Approximate values from a learned model for possibly hypothetical materials (not simulated directly)

When Fm-3m CaO(100) covered by P-3m1 Ge2Sb2Te5(0001) is calculated with ML-r²SCAN+rVV10 (remark: this method failed a lab check), the work of separation is 0.34 J/m². We ran ML-r²SCAN+rVV10 on Cmcm TaB(111) on Fm-3m Mg2Si(111) (remark: this method failed a lab check) and found that its work of separation is 1.95 J/m².